Estimates, from a fitted model

compound | ML-estimated band gap [electron volts]
WRb2TeO6, 3.78
MnCsSe3, 1.27
Sc2Lu3RbS2O12, 4.99
CuCdC4O4, 3.12
RuLi2SO6, 2.08
Zr2Mg3S7 (P42/mnm, no. 136), 2.39
Ag2RuBr6, 1.32
Ba0.12CaSr2.88Te4 (Cmmm, no. 65), 3.35
GaLi5S4, 3.92
Rb2Na3Li2Cl7, 7.93
Ga2TeAs4 (I4/m, no. 87), 1.09
Fe2Na6S14Sn3Zn3, 2.02
Ce2N3 (I-43d, no. 220), 1.42
Ag2PdS2, 0.66
KBa0.1Sr0.9CO3F (P-6m2, no. 187), 6.38
Zn0.77Cu0.23O, 2.55
SrBr0.3Cl1.7, 7.04
NaSbPbSe3, 1.11
Na2CuSn2Se6, 1.41
InCuSe1.72S0.28, 0.99
CsCu2B3O7, 2.65
Ca2YbSb2 (P-3m1), 1.01
Sr0.8Ba0.2CdSiS4, 3.50
HAs0.99P0.01SeO6, 4.40